Surrogate-model predictions for possibly hypothetical materials (not simulated directly):

With ML-r²SCAN+rVV10, we obtain for GaGe6Sb3Se9S9 (#36) (evaluated at temperature T = 300 K) a heat-capacity-weighted phonon–phonon linewidth in per cent of frequency of 2.21. With ML-r2SCAN, we obtain for Zr3FeRb2O9 (#176) (evaluated at temperature T = 300 K) a heat-capacity-weighted phonon–phonon linewidth in per cent of frequency of 3.03. With ML-r2SCAN, we obtain for BiFe3O6 (#148) (evaluated at temperature T = 300 K) a heat-capacity-weighted phonon–phonon linewidth in per cent of frequency of 3.92. With ML-r²SCAN+rVV10, we obtain for Sn8CrSr6O25 (#63) (evaluated at temperature T = 300 K) a heat-capacity-weighted phonon–phonon linewidth in per cent of frequency of 2.77. With ML-r2SCAN, we obtain for ordered Mg0.8Cd0.2Te (#119) (evaluated at temperature T = 300 K) a heat-capacity-weighted phonon–phonon linewidth in per cent of frequency of 1.09. Calculations on Ag4TiTe4 (I-42m) (at 300 K) with ML-r²SCAN+rVV10 yield a heat-capacity-weighted phonon–phonon linewidth in per cent of frequency of 5.56. Calculations on H17C18N2O3 (Pna21) (at 300 K) with ML-r²SCAN+U yield a heat-capacity-weighted phonon–phonon linewidth in per cent of frequency of 4.62. Calculations on Bi2EuO4Cl (#123) (evaluated at temperature T = 300 K) with ML-r2SCAN yield a heat-capacity-weighted phonon–phonon linewidth in per cent of frequency of 2.50. With ML-r2SCAN, we obtain for Sr2Ba9Si4O19 (#107) (evaluated at temperature T = 300 K) a heat-capacity-weighted phonon–phonon linewidth in per cent of frequency of 6.06. With ML-r²SCAN+rVV10, we obtain for Sr4SiAs4 (#137) (evaluated at temperature T = 300 K) a heat-capacity-weighted phonon–phonon linewidth in per cent of frequency of 1.57. Calculations on CaNi2P2O8 (#14) (evaluated at temperature T = 300 K) with ML-r²SCAN+U yield a heat-capacity-weighted phonon–phonon linewidth in per cent of frequency of 2.34. Calculations on Cr4FeAgS8 (#216) (evaluated at temperature T = 300 K) with ML-r2SCAN yield a heat-capacity-weighted phonon–phonon linewidth in per cent of frequency of 0.83. Calculations on InFeAl2S4 (#121) (evaluated at temperature T = 300 K) with ML-r2SCAN yield a heat-capacity-weighted phonon–phonon linewidth in per cent of frequency of 1.15. Calculations on ordered Zn2Ge0.5Si0.5S2 (#160) (evaluated at temperature T = 300 K) with ML-r2SCAN yield a heat-capacity-weighted phonon–phonon linewidth in per cent of frequency of 1.19. Calculations on TiZnLi2O4 (#7) (evaluated at temperature T = 300 K) with ML-r2SCAN yield a heat-capacity-weighted phonon–phonon linewidth in per cent of frequency of 1.60. With ML-r2SCAN, we obtain for NbYCa2O6 (#88) (evaluated at temperature T = 300 K) a heat-capacity-weighted phonon–phonon linewidth in per cent of frequency of 4.55.